Learned estimates of DFT results (not calculations).

Within ML-r²SCAN, YZnSi2Pd13 (Immm) is found to have a negative of the ratio of the real to the imaginary part of the permittivity at 633 nm of 0.12.

Within ML-r²SCAN, SrMn4Ga6Au19 (Cmmm) is found to have a negative of the ratio of the real to the imaginary part of the permittivity at 633 nm of 0.69.

Within ML-r²SCAN, Zn4Ni4Ag2Ru (P21/m) is found to have a negative of the ratio of the real to the imaginary part of the permittivity at 633 nm of 0.41.

Ba2RhSi3 (Fmmm) was studied in ML-r²SCAN, where its negative of the ratio of the real to the imaginary part of the permittivity at 633 nm equals 0.21.

Within ML-r²SCAN, Mg28Zr3Sc6Ga10Sn2 (P6/mmm) is found to have a negative of the ratio of the real to the imaginary part of the permittivity at 633 nm of 0.32.

Ti2Ba2PdAgAu2 (P-4m2) was studied in ML-r²SCAN, where its negative of the ratio of the real to the imaginary part of the permittivity at 633 nm equals 0.10.

Within ML-r²SCAN, LaPdGa (C2/m) is found to have a negative of the ratio of the real to the imaginary part of the permittivity at 633 nm of 0.17.

Sr2LaAl8CuIr (Amm2) was studied in ML-r²SCAN, where its negative of the ratio of the real to the imaginary part of the permittivity at 633 nm equals 0.07.

Within ML-r²SCAN, MgZn3GaPd5 (C2221) is found to have a negative of the ratio of the real to the imaginary part of the permittivity at 633 nm of 0.92.

Ba6Sr2Ga12Ag3Ir (Cmmm) was studied in ML-r²SCAN, where its negative of the ratio of the real to the imaginary part of the permittivity at 633 nm equals 0.10.

BaLaAg12As8 (I4/mmm) was studied in ML-r²SCAN, where its negative of the ratio of the real to the imaginary part of the permittivity at 633 nm equals 0.02.

SrZr2Sn (P4/mmm) was studied in ML-r²SCAN, where its negative of the ratio of the real to the imaginary part of the permittivity at 633 nm equals 0.12.

Within ML-r²SCAN, Y4PtSb3 (Pmm2) is found to have a negative of the ratio of the real to the imaginary part of the permittivity at 633 nm of 0.00.

Within ML-r²SCAN, La3PtGe3 (Imm2) is found to have a negative of the ratio of the real to the imaginary part of the permittivity at 633 nm of 0.00.

Within ML-r2SCAN+rVV10, Ca3Ir2 (Cmc21) is found to have a negative of the ratio of the real to the imaginary part of the permittivity at 633 nm of 0.02.

Within ML-r²SCAN, PaSc3 (P-6m2) is found to have a negative of the ratio of the real to the imaginary part of the permittivity at 633 nm of 0.18.

Within ML-r²SCAN, Eu2Al3Si5 (Ibam) is found to have a negative of the ratio of the real to the imaginary part of the permittivity at 633 nm of 0.01.

Al2Zn2Cu5Ni2Rh5 (I4/mmm) was studied in ML-r²SCAN, where its negative of the ratio of the real to the imaginary part of the permittivity at 633 nm equals 0.31.

Sc5HfIr6 (Cmmm) was studied in ML-r²SCAN, where its negative of the ratio of the real to the imaginary part of the permittivity at 633 nm equals 0.46.

Ge2Sb (I4/mmm) was studied in ML-r2SCAN+rVV10, where its negative of the ratio of the real to the imaginary part of the permittivity at 633 nm equals 1.29.

Within ML-r²SCAN, SrCuZn (Pnma) is found to have a negative of the ratio of the real to the imaginary part of the permittivity at 633 nm of 0.56.

Within ML-r²SCAN, Ba4Co5 (I4/mmm) is found to have a negative of the ratio of the real to the imaginary part of the permittivity at 633 nm of 0.06.

Within ML-r²SCAN, Zr12NiZn3 (P4/mmm) is found to have a negative of the ratio of the real to the imaginary part of the permittivity at 633 nm of 0.31.

LaAuPdSn2 (P4/nmm) was studied in ML-r²SCAN, where its negative of the ratio of the real to the imaginary part of the permittivity at 633 nm equals 0.12.

Within ML-r²SCAN, CuCo4Ga3 (R3) is found to have a negative of the ratio of the real to the imaginary part of the permittivity at 633 nm of 0.13.

Sr2Pd4Sn3Ge (P-4m2) was studied in ML-r²SCAN, where its negative of the ratio of the real to the imaginary part of the permittivity at 633 nm equals 1.29.

Ga6Cu4Ir9Ru3 (P-42m) was studied in ML-r²SCAN, where its negative of the ratio of the real to the imaginary part of the permittivity at 633 nm equals 0.17.

Eu3ZnPd (Cmcm) was studied in ML-r²SCAN, where its negative of the ratio of the real to the imaginary part of the permittivity at 633 nm equals 0.33.

Y8TiNbIr5Rh5 (P1) was studied in ML-r²SCAN, where its negative of the ratio of the real to the imaginary part of the permittivity at 633 nm equals 0.06.

Within ML-r²SCAN, Cr2Rh7 (C2/m) is found to have a negative of the ratio of the real to the imaginary part of the permittivity at 633 nm of 0.60.

LaScIn2 (P4/mmm) was studied in ML-r²SCAN, where its negative of the ratio of the real to the imaginary part of the permittivity at 633 nm equals 0.15.

Within ML-r²SCAN, BaAu4Si (Cmcm) is found to have a negative of the ratio of the real to the imaginary part of the permittivity at 633 nm of 0.44.